Task: estimate the ML-r2SCAN result for the Mg-Rh-Co compound Mg₂Rh₂Co₃ in C2/m, no. 12.
Answer: absorption cross section per unit volume of a small sphere in water from 700 to 1350 nm 4.15 μm²/μm³

Q: What does ML-r2SCAN give for strontium germanide (Sr₃Ge₁₁) in Immm, no. 71?
A: The absorption cross section per unit volume of a small sphere in water from 700 to 1350 nm is 4.24 μm²/μm³.

Task: estimate the ML-r2SCAN result for GaSiGe₂Mo₄ in P4₂/nmc, no. 137.
Answer: absorption cross section per unit volume of a small sphere in water from 700 to 1350 nm 4.66 μm²/μm³

Q: What does ML-r2SCAN give for the Mg-Hf-Zn-Al compound MgHf₂ZnAl₈ in Cmmm, no. 65?
A: The absorption cross section per unit volume of a small sphere in water from 700 to 1350 nm is 3.53 μm²/μm³.